ML-DFT (r2SCAN) predicts that Fe5Cd14ZrB9O7 in Amm2, #38 has an interband ε2 (1 eV) of 20.6. ML-r²SCAN+rVV10 shifted to the HSE06 gap predicts that LaSI (lanthanum sulfide iodide) in Pbca, #61 has a direct absorption at 589 nm of 0.0 per μm. ML-DFT (r2SCAN) predicts that CsMgCO3F in P-62m, #189 has a strongest infrared line's intensity of 2304 km/mol. ML-DFT (r2SCAN) gives ZrYS3 in Cmcm, #63 a states at the Fermi level of 0.281 per eV per atom. ML-DFT (r2SCAN) predicts that Y2ZnTiO6 in P21/c has a volume of 11.3 Å³/atom. ML-r²SCAN with spin–orbit coupling gives ScBO3 (scandium borate) in Cmmm, #65 a valence spin splitting of 0.00 meV. ML-r²SCAN shifted to the HSE06 gap gives Np2YLaSr4N8 in P2/m, #10 a refractive index at 589 nm of 2.90. ML-r²SCAN+rVV10 predicts that MgGa9Sb11MoSe16 in C2/m, #12 has a largest atomic moment of 2.02 μB.